compound & functional & remark & W_sep [J/m^2] \\
\hline
Ru(0001)/NiSi2(110) & ML-r²SCAN+rVV10 & this method failed a lab check & 4.47 \\